Estimates for ideal, clean interfaces

crystal & theory & remark & work of separation [J/m²] \\
\hline
rutile-structured SnO2(110)–La(001) interface & ML-r²SCAN+rVV10 & this method failed a lab check: a work of adhesion's change between two substrates & 3.47 \\
Ni2B(101)/NbSi2(10-10) & ML-r²SCAN+rVV10 & - & 4.7 \\
Ba2Nb5O9(001)/FeF2(110) & ML-r²SCAN+rVV10 & this method failed a lab check: work of separation & 1.47 \\
Pnma SrRuO3(010) on F-43m BeTe(100) & ML-r²SCAN+rVV10 & this method failed a lab check: work of separation & 2.52 \\
Hf5Al3N(10-10)/Ti2AlN(0001) & ML-r²SCAN+rVV10 & - & 4.08 \\
Cr2AlC(10-10)/Hf(0001) & ML-r²SCAN+rVV10 & - & 3.3 \\
Cmce Ga(001) on Cmcm AgCuS(001) & ML-r²SCAN+rVV10 & this method failed a lab check: work of separation & 1.46 \\
I4/m Nb5Te4(110) on P42/mnm IrO2(110) & ML-r²SCAN+rVV10 & - & 1.92 \\
P42/mnm V8N(100) on Fm-3m Co(110) & ML-r²SCAN+rVV10 & - & 5.53 \\
NbAs(001)/Ba2ZrS4(001) & ML-r²SCAN+rVV10 & this method failed a lab check: work of separation & 1.62 \\
P6/mmm FeSn(0001) on Fd-3m Ti2C(111) & ML-r²SCAN+rVV10 & - & 4.16 \\
PdCoO2(0001)/Y5Ge3(0001) & ML-r²SCAN+rVV10 & - & 5.05 \\